Machine-learning estimates, not calculations

2H-WS2 (space group P63/mmc), substitutional Cl on the S sublattice paired with Na substituting for W
functional: estimated HSE06
binding energy (positive if they attract) (Cl_S(+1) + Na_W(-2) → Cl_S–Na_W(-1)): 1.91 eV

alpha-quartz GeO2 (space group P3121), S on the O sublattice and the Ge_i defect on neighbouring sites
functional: surrogate HSE06
binding energy with pair and constituents neutral: 0.81 eV

zinc-blende SiGe (space group F-43m), As_Si substitution paired with a Si interstitial, an ordered alloy
functional: ML-estimated HSE06
fixed-charge binding energy for As_Si(+1) + Si_i(+2) → As_Si–Si_i(+3): -0.68 eV

o-HfO2 (space group Pca21), nearest-neighbor pair of Ti in place of one Hf atom and an In atom occupying a Hf site
functional: ML-predicted HSE06
remark: shallow levels aren't counted
E(-2/-3) − E_VBM: 5.35 eV

β-Si3N4, Si on N's site next to interstitial K
functional: estimated HSE06
binding energy when E_F lies at the conduction band's bottom: 0.53 eV

diamond-cubic Ge, Zn substituting for Ge in the first coordination shell of one Sn atom in place of a host Ge atom
functional: estimated HSE06
defect-pair binding energy for Sn_Ge(0) + Zn_Ge(-2) → Sn_Ge–Zn_Ge(-2): -0.08 eV

Al2O3 (space group R-3c), S_i carrying total charge 0, corundum
functional: estimated r2SCAN
kinetic barrier to long-range diffusion: 1.49 eV

silicon, Cr on interstitial sites, q = +1
functional: estimated r2SCAN
migration barrier: 0.76 eV